Estimated by a model fitted to DFT

Task: estimate the estimated HSE06 result for the complex formed by Al-site Ge and O-site S (GeAl–SO) in α-Al2O3 in R-3c.
Answer: association energy (Fermi level in the middle of the gap, > 0 is attractive) 0.55 eV

Task: estimate the surrogate HSE06 result for the complex formed by B-site Nb and a missing B atom (NbB–VB) in h-BN (remark: shallow levels aren't counted).
Answer: (-/2-) double acceptor level above the valence band 4.51 eV